Machine-learning estimates, not calculations

1. zinc-blende InP, diffusion of interstitial vanadium, doubly positive: ML-r2SCAN migration barrier 1.34 eV